{"compound": "Sb4Mo12Se5S15", "space_group": "No. 166", "system": "neutral Se vacancy", "method": "ML-r2SCAN+rVV10", "change in net magnetic moment per vacancy [μB]": 0.00}
{"compound": "Mn8AlSi7Rh16", "space_group": "No. 81", "system": "neutral Rh vacancy", "method": "ML-DFT-r2SCAN", "change in net magnetic moment per vacancy [μB]": -1.35}
{"compound": "Al6CON4", "space_group": "No. 4", "system": "neutral O vacancy", "method": "ML-DFT-r2SCAN", "change in net magnetic moment per vacancy [μB]": 0.00}
{"compound": "Hg2AgTlSe4", "space_group": "No. 31", "system": "neutral Ag vacancy", "method": "ML-r2SCAN+rVV10", "change in net magnetic moment per vacancy [μB]": 0.00}
{"compound": "AuPdAg2Ni2In2", "space_group": "No. 88", "system": "neutral In vacancy", "method": "ML-DFT-r2SCAN", "change in net magnetic moment per vacancy [μB]": 0.00}
{"compound": "Hf2LaKO6", "space_group": "No. 31", "system": "neutral O vacancy", "method": "ML-DFT-r2SCAN", "change in net magnetic moment per vacancy [μB]": 0.00}
{"compound": "strontium triarsenide", "space_group": "No. 113", "system": "neutral As vacancy", "method": "ML-r2SCAN+rVV10", "change in net magnetic moment per vacancy [μB]": 0.63}
{"compound": "ZnHf4N2", "space_group": "No. 63", "system": "neutral N vacancy", "method": "ML-DFT-r2SCAN", "change in net magnetic moment per vacancy [μB]": 0.00}
{"compound": "Nb2Sc2C3", "space_group": "No. 12", "system": "neutral C vacancy", "method": "ML-DFT-r2SCAN", "change in net magnetic moment per vacancy [μB]": 0.00}
{"compound": "VMo2C3", "space_group": "No. 12", "system": "neutral C vacancy", "method": "ML-DFT-r2SCAN", "change in net magnetic moment per vacancy [μB]": 0.01}
{"compound": "AlPtMoTa2Sb", "space_group": "No. 160", "system": "neutral Pt vacancy", "method": "ML-DFT-r2SCAN", "change in net magnetic moment per vacancy [μB]": 0.00}
{"compound": "InSr4NaS4", "space_group": "No. 82", "system": "neutral S vacancy", "method": "ML-DFT-r2SCAN", "change in net magnetic moment per vacancy [μB]": 0.00}